CoAl₇Ti₁₆ZrMg₇ (P4/mmm) by ML-r²SCAN -> plasma frequency ω_p 1.86 eV
In-Pt compound InPt₂ (P-1) by ML-r²SCAN+rVV10, from the Fermi surface -> average plasma frequency 4.59 eV
magnesium palladium arsenide (MgPdAs) (P4/nmm) by ML-r²SCAN -> plasma frequency ω_p 4.34 eV
Ta-Ag compound TaAg₃ (P4/mmm) by ML-r²SCAN, from the Fermi surface -> average plasma frequency 6.18 eV
AgPrLa₂Ca₂P₆ (Pnma) by ML-r²SCAN -> plasma frequency ω_p 1.40 eV
Y-Pd-Ga compound YPd₅Ga₂ (Immm) by ML-r²SCAN -> plasma frequency ω_p 4.31 eV
chromium palladium arsenide (CrPd₅As) (P4/mmm) by ML-r²SCAN -> plasma frequency ω_p 3.64 eV
NiAu2Tl3In3 (Amm2) by ML-r²SCAN -> plasma frequency ω_p 5.11 eV
Ti4AlZn4Ag2 (I4mm) by ML-r²SCAN -> plasma frequency ω_p 3.06 eV
Tc-Sn compound TcSn₃ (Cmcm) by ML-r²SCAN -> plasma frequency ω_p 2.81 eV
palladium aluminum silicide (Pd₄AlSi) (P31m) by ML-r²SCAN -> plasma frequency ω_p 5.58 eV
La-Rh-In compound La₁₁Rh₄In₉ (Cmmm) by ML-r²SCAN -> plasma frequency ω_p 2.35 eV